Estimates, from a fitted model

For each compound: ML-estimated band gap [eV]; ML-estimated static dielectric constant; ML-estimated average volume per atom [Å^3]; ML-estimated highest phonon frequency [cm⁻¹]
AgLaSrS3, 2.7, 14.5, 24, 270
CsTmCu0.05Zn0.95Se3, 2.4, 11.2, 29, 230
Mo0.82W0.18S0.54Se1.46 (P-6m2, No. 187), 1.7, 13.5, 19.5, 430
La0.4Lu0.6AsO4, 5.4, 11.3, 13.2, 880
Pb0.95Cd0.05Br2, 3.6, 31.3, 31, 150
W3Sr2O8 (C2/c, No. 15), 0.8, 14.9, 13.3, 770
NdO12P3Sr3, 7.0, 10.5, 13.3, 1100
YRbSe2, 3.2, 10.5, 30, 190
P31c SrSiS3, 4.0, 9.7, 24, 600
AsCa2O7P0.7V0.3, 3.7, 9.3, 13.0, 1100
Zn4GeS6, 3.1, 9.3, 20, 400
K2H2TiO4, 4.9, 7.4, 14.1, 2200
EuLiGeS3 (P2_1/c, No. 14), 2.1, 11.1, 22, 410
GaAs0.96Bi0.04, 1.1, 13.7, 23, 270
CsGe2S6, 2.9, 7.9, 28, 480
HfHg3Se1.8Te0.2Cl6, 2.8, 15.3, 28, 340
Zn0.74Ca0.26O, 3.6, 9.4, 12.9, 590
Ba3Bi2O2S4, 1.6, 36.7, 26, 530
Gd4Rb3GeI11, 1.7, 9.4, 42, 180
K3Cu(BO2)5, 2.9, 5.4, 12.8, 1400
AuRbO3, 2.4, 6.5, 18.0, 780
RbTmSe2, 3.2, 10.6, 29, 180
Ba3FeO0.4S3.6Cl, 1.7, 12.0, 27, 460
Cs0.8K0.2Pr2CuSe4, 1.5, 13.8, 29, 200
Li2Cd(GeO3)2, 4.5, 7.7, 11.9, 860
DyAgSe2, 1.8, 15.6, 25, 190
In2FeTe4, 0.9, 13.8, 32, 200
Ca0.2Te0.2Pb0.8Se0.8, 0.64, 115, 29, 150
Bi6Mn3S10I, 1.0, 44.2, 24, 290
KRu0.4Sb0.6S2O8, 2.1, 7.8, 14.1, 1200
Ca2MgCr0.15Mo0.85O6, 2.5, 19.9, 11.5, 810
Fe3C24H66Cl17O3N6, 3.4, 3.96, 10.9, 3100